ML estimates for real and hypothetical materials (not calculations)

| formula | space group | system | theory | remark | result |
|---|---|---|---|---|---|
| non-crystalline SiTaMgON (24.4 at.% Si, 7 at.% Ta, 5.5 at.% Mg, 45.4 at.% O and 17.7 at.% N) | - | - | ML-r2SCAN | a learned potential made the glass | energy of formation per atom -2.3 eV per atom |
| germanium | P63/mmc, hexagonal | isolated W impurity | ML-r2SCAN | - | solution enthalpy referenced to the pure solute element 2.7 eV |
| ScNiGa2/AlSb (001) Schottky contact | - | - | ML-r2SCAN | - | interface energy E_int 0.7 J m-2 |
| La4N2O3(101) surface | Pnnm, orthorhombic | from the bulk band edges | ML-r2SCAN | - | ionisation energy 3.1 eV |